Crystal, Symmetry, Case, Theory, Remark, Result
trigonal Sc2C(0001) contact to orthorhombic GeSe(100), -, -, ML-r2SCAN+rVV10 with HSE06 band edges, this method failed a lab check, n-type Schottky barrier height 0.18 eV
fcc gold, -, dilute Ag dopant, ML-r²SCAN, -, solution energy relative to the elemental solute -0.20 eV
orthorhombic Rh2O3(010)/cubic ZnS(100), -, -, ML-r2SCAN+rVV10, this method failed a lab check, work of separation 1.78 J m⁻²
(110)-oriented Cr2ScB4 surface, No. 71, -, ML-r2SCAN+D4, -, workfunction 4.32 eV